ML-r2SCAN predicts that ZrIr6Au (R3) has a B<sub>0</sub> of 297 GPa.

ML-r2SCAN gives YPtTaO<sub>6</sub> (P312, no. 149) a B<sub>0</sub> of 170 GPa.

ML-PBEsol gives CoAu8Ge (P-31m) a B<sub>0</sub> of 153 GPa.

ML-r2SCAN predicts that YGaS<sub>3</sub> (Pnma, no. 62) has a B<sub>0</sub> of 60 GPa.